| Compound | Space group | System | Theory | Remark | Result |
|---|---|---|---|---|---|
| Ca2PbZrO6 | P-1, No. 2 | - | ML-HSE06 | - | estimated bandgap 3.56 eV |
| aluminum tantalate | C2/m, No. 12 | Ni incorporated on the Ta sublattice | ML-HSE06 | further charges may be stable | E(-/0) - E_VBM 1.33 eV |
| Zr9Si5Ni31Au28 | P-1, No. 2 | - | ML-r²SCAN | - | compression modulus 168 GPa |
| RuAl(110) on WO3(−101) (monoclinic tungsten trioxide structure) | - | - | ML-r²SCAN+rVV10 | this method failed a lab check | separation work 0.90 J/m² |
| cesium copper trichloride | C2/c, No. 15 | - | ML-r²SCAN+rVV10 | - | me* 14.5 m0 |
| amorphous W72Zr13Al8Ca7 oxynitride with 7% N | - | - | ML-r²SCAN | a learned potential made the glass | dielectric constant κ (static) 11.3 |
| ruthenium monosilicide | P2_13, No. 198 | Na in an interstitial position | an ML model of the study of a defect (r²SCAN, against HSE06's band edges) | further charges may be stable | defect formation energy for a midgap Fermi level, minimized over the allowed atomic chemical potentials 6.17 eV |
| P-4m2 InGaAs2(100) [zincblende (110)] on P42/mnm SnO2(101) | - | - | ML-r²SCAN+rVV10 | this method failed a lab check | ideal work of separation (W_sep) 1.13 J/m² |